Estimated by a model fitted to DFT

- 4H-SiC, single Sc atom replacing Si and the Be interstitial on neighbouring sites: ML-HSE06 binding energy for Sc_Si(-1) + Be_i(+2) → Sc_Si–Be_i(+1) 1.96 eV
- wurtzite ZnO, complex of one Na atom in place of a host Zn atom and substitutional Cd on the Zn site at nearest-neighbour separation: ML-HSE06 binding energy (positive if they attract) (Cd_Zn(0) + Na_Zn(-1) → Cd_Zn–Na_Zn(-1)) -0.01 eV
- bulk 2H-WSe2, F_Se-Be_i complex: ML-estimated HSE06 charge-conserving binding energy for F_Se(0) + Be_i(+1) → F_Se–Be_i(+1) 1.14 eV
- bixbyite In2O3, Ca at an In site next to a V_O vacancy: estimated HSE06 binding energy of the +1 complex 1.02 eV
- cassiterite (SnO2), C atom occupying an O site next to Ca at a Sn site: ML-HSE06 complex binding energy, C_O(+2) + Ca_Sn(-2) → C_O–Ca_Sn(0) 2.34 eV
- cubic Y2O3, Sc_Y-Zr_Y complex: ML-predicted HSE06 binding energy of the complex formed via Sc_Y(0) + Zr_Y(0) → Sc_Y–Zr_Y(0) 0.16 eV
- zinc-blende GaAs, In_Ga-Si_As pair: ML-estimated HSE06 neutral complex dissociation energy -0.04 eV
- zinc-blende SiGe (F-43m), interstitial Cu next to interstitial vanadium (V, which isn't a vacancy), an ordered alloy: ML-HSE binding energy Eb (positive means attraction) for Cu_i (q = +1) + vanadium_i (q = 0) → (Cu_i-vanadium_i) (q = +1) 0.66 eV
- monoclinic Ga2O3, complex of the In-on-Ga substitution and an extra K atom between lattice sites at nearest-neighbour separation: surrogate HSE06 binding energy (positive if they attract) (Fermi level at the conduction band's bottom) 0.06 eV
- 2H-MoS2 (P63/mmc), complex of substitutional C on the S sublattice and Zr replacing a Mo atom: surrogate HSE06 binding energy for E_F pinned at the valence band's top 0.77 eV
- o-HfO2 (Pca21), 1NN complex of one W atom in place of a host Hf atom with a single Y atom replacing Hf: estimated HSE06 binding energy (positive if they attract) (W_Hf(-4) + Y_Hf(-1) → W_Hf–Y_Hf(-5)) -0.35 eV
- rhombohedral LaAlO3, Lu_Al-V_La complex: surrogate HSE06 binding energy (positive if they attract) (between neutral defects) 1 eV
- cubic InP (F-43m), substitutional Be on the In site and one Ti atom in place of a host In atom on neighbouring sites: ML-predicted HSE06 energy gain upon Be_In(-1) + Ti_In(0) → Be_In–Ti_In(-1) 0.01 eV
- alpha-quartz SiO2 (P3221), Ca at a site normally held by Si as a nearest neighbour of N at an interstitial site: surrogate HSE06 energy released by the reaction Ca_Si(-2) + N_i(-1) → Ca_Si–N_i(-3) -1.29 eV
- diamond-cubic Ge (Fd-3m), Si substituting for Ge adjacent to Pt substituting for Ge: surrogate HSE06 binding energy (positive if they attract) (between neutral defects) 0.05 eV
- wurtzite AlN, complex of an In atom occupying an Al site and Mn on the Al site: ML-predicted HSE06 pair binding energy at total charge 0 0.07 eV
- cubic BN, 1NN complex of an interstitial Li atom with an interstitial Fe atom: ML-estimated HSE06 pair binding energy for a Fermi level at the conduction band's bottom 1.61 eV
- sinoite (Si2N2O), W_Si-K_i pair: surrogate HSE06 pair binding energy for a Fermi level at the valence band's top -1.03 eV
- rock-salt MgO, Fe_Mg substitutional defect as a nearest neighbour of Y at a site normally held by Mg: ML-predicted HSE06 fixed-charge binding energy (q = -1) 0.79 eV
- Hf0.5Zr0.5O2 in hafnia's polar orthorhombic form, with Hf and Zr in alternate (001) planes, C_Hf-Li_i pair: ML-estimated HSE06 complex binding energy for total charge -5 2.44 eV
- silicon, platinum replacing a silicon atom next to a Co_i interstitial: estimated HSE06 binding energy (positive if they attract) (between neutral defects) 1.24 eV
- α-Al2O3, Sn_Al-Zr_Al complex: ML-HSE06 binding energy with the Fermi level at mid-gap -0.39 eV
- hexagonal GaN, Br atom occupying a N site paired with substitutional Sc on the Ga sublattice: ML-estimated HSE06 binding energy (positive if they attract) (Br_N(0) + Sc_Ga(0) → Br_N–Sc_Ga(0)) 0.25 eV
- hexagonal La2O3 (P-3m1), P on the La sublattice directly beside a single Se atom replacing O: ML-HSE06 fixed-charge binding energy for P_La(-2) + Se_O(0) → P_La–Se_O(-2) 1.35 eV